Estimates, from a fitted model

Columns: ML-estimated thermal conductivity κ [W/m·K]; ML-estimated mean atomic volume [Å³ per atom]; ML-estimated highest optical phonon frequency [cm⁻¹]; ML-estimated shear modulus [GPa]; ML-estimated Debye temperature [K]
KBeI₃: 0.66 36.9 451 6.0 120
Y₅Mn₂Te₂: 1.8 25.8 210 31 240
GaNi₆Ge₅: 23 13.06 295 55 350
Sr2.97Ba0.03Al4O9: 2.8 14.73 916 43 450
CdAg₂SnSe₄: 0.8 27.4 233 13 170
TmBr₃: 1.3 33.7 212 9 140
monoclinic Rb₅Na₆(YO₂)₁₁ (C2, no. 5): 3.5 15.22 515 55 440
SrTa2ZnNi3O10: 2.6 11.02 829 79 470
AgAs₂Se₂: 0.57 23.7 273 15 180
Sr5B2Sb6: 1.4 31.3 627 20 200
BaTl₂SnSe₄: 0.46 30.4 226 13 150
Mg₂Ge₀.₂₅Si₀.₇₅: 4.0 21.4 285 48 550
YErTmLuGe₄O₁₄: 2.9 13.17 910 59 430
MnBr: 2.4 24.3 216 12 180
KCoS₂: 4.1 22.2 412 20 290
AgLiSb2Se4: 0.55 24.6 275 14 190